Estimated by a model fitted to DFT

| formula | case | method | result |
|---|---|---|---|
| α-Al2O3 | Mo on Al's site next to interstitial Cr | ML-HSE06 | binding energy with the Fermi level at the conduction band's bottom 1.46 eV |
| silicon | Au_Si-Au_Si complex | ML-HSE06 | binding energy (attraction positive) for Au_Si(0) + Au_Si(0) → Au_Si–Au_Si(0) 1.57 eV |
| ferroelectric orthorhombic HfO2 | As on O's site next to Ca on Hf's site | ML-estimated HSE06 | complex binding energy for total charge -3 -0.35 eV |
| 4H-SiC | In_C-H_i pair | ML-HSE06 | binding energy for E_F pinned at mid-gap 1.64 eV |